Estimates from a network trained on simulations (not calculations).

Within ML-r2SCAN meta-GGA, Ba3 Cd1 O4 (space group Cmmm) is found to have a r2SCAN-BTE orientationally averaged lattice thermal conductivity at room temperature in the isotopically pure limit of 1.48 W/(m·K).
Hf2TiZnNi2C4 (space group R3m) was studied in ML-r2SCAN meta-GGA, where its ħω_p equals 3.00 eV.
Ca1 Hf4 Ir5 (space group Pmmm) was studied in ML-r2SCAN meta-GGA, where its ħω_p equals 4.47 eV.
Within ML-r2SCAN meta-GGA, Ba2MnPt3 (space group Fmmm) is found to have an estimated E_gap of 0.00 eV.
Within ML-r²SCAN+rVV10, Ca2 Ce1 P4 Th1 (space group P2/m) is found to have a bulk elastic modulus of 73 GPa.
Within ML-r2SCAN meta-GGA, Cu21Si34Ti13Zr32 metallic glass (remark: a learned potential made the glass) is found to have a mass density ρ_m of 5.80 g/cm³.
Within ML-r2SCAN meta-GGA, La1 O4 Rb2 Y1 (space group R-3m) (temperature: 300) is found to have a r2SCAN-BTE orientationally averaged lattice thermal conductivity at room temperature in the isotopically pure limit of 4.1 W/(m·K).
Ca6 Lu1 Na1 S8 (space group R-3m) (temperature: 300) was studied in ML-r2SCAN meta-GGA, where its r2SCAN-BTE orientationally averaged lattice thermal conductivity at room temperature in the isotopically pure limit equals 7.3 W/(m·K).